Note: every value here is a machine-learned estimate of the named method's result; none was calculated or measured. Some random noise has been added.

Within ML-DFT-HSE06, the complex binding energy (neutral defects, positive = bound) for a vacant P site adjacent to an interstitial Mo atom in 3C-GaP comes to 2.53 eV.
We report the ML-DFT-HSE06 association energy (neutral pair from neutral constituents, positive = bound) for Na on B's site next to interstitial B in cubic BAs (F-43m) as 5.10 eV.
For a S–Cl defect pair (S_O–Cl_i) in quartz-type GeO2, the ML-DFT-HSE06 binding energy (energy cost of separating the pair) for neutral defects is about 1.0 eV.
Within ML-DFT-HSE06, the binding energy (positive if they attract) (between neutral defects) for boron replacing germanium neighboring the vanadium interstitial in tetragonal GeO₂ comes to 6.1 eV.
Our ML-DFT-HSE06 estimate of the complex binding energy (positive if bound) for neutral pair from neutral constituents for an aluminum–hydrogen defect pair (Al<sub>i</sub>–H<sub>O</sub>) in cuprite cuprous oxide is about 1.8 eV.
Note that the ML-DFT-HSE06 binding energy (drop in energy from two distant neutral defects to one neutral pair) for the nearest-neighbour pair of one Li atom in place of a host Te atom and an extra Al atom on the monolayer in single-layer MoTe2 is 2.09 eV.
Based on ML-DFT-HSE06, the binding energy of the complex (neutral pair from neutral constituents, positive = bound) for the Zr–Co complex (Zr_Mo–Co_i) in molybdenite (MoS2) (P6_3/mmc) is estimated at about 1.4 eV.
In ML-DFT-HSE06, the pairing energy for neutral pair from neutral constituents (positive = bound) associated with the Sr_Al–V_O pair in alpha-aluminum oxide (R-3c) is 6.0 eV.
The ML-DFT-HSE06 prediction for the E_bind for neutral pair from neutral constituents (> 0 is attractive) of the H–P complex (H_i–P_O) in tetragonal SrTiO3 (No. 140) is 2.8 eV.
ML-DFT-HSE06 puts the association energy for neutral pair from neutral constituents (energy cost of separating the pair) for Cl on O's site next to Sc on In's site in bixbyite In2O3 (Ia-3) at 0.3 eV.
Applied to palladium in an interstitial position adjacent to ruthenium in an interstitial position in GaN, ML-DFT-HSE06 gives the binding energy (positive if they attract) (between neutral defects) as about 2.6 eV.
The complex binding energy for neutral pair from neutral constituents (isolated defects minus complex) obtained with ML-DFT-HSE06 for H on S's site next to interstitial W in 2H-WS2 (P63/mmc) is 2.17 eV.
ML-DFT-HSE06 predicts the association energy for neutral pair from neutral constituents (> 0 is attractive) for a defect pair of a Zn interstitial defect and a Sc interstitial defect (Zn_i–Sc_i) in zinc-blende InP (F-43m) to be about 0.4 eV.
Note on a defect pair of Ge at the Sc position and interstitial vanadium in C-type scandia: pair binding energy (neutral defects, positive means attraction) with ML-DFT-HSE06 is 0.46 eV.
The ML-DFT-HSE06 prediction for the binding energy (> 0 is attractive) for neutral defects of P on O's site next to interstitial Ni in Cu2O (Pn-3m) is 2.1 eV.
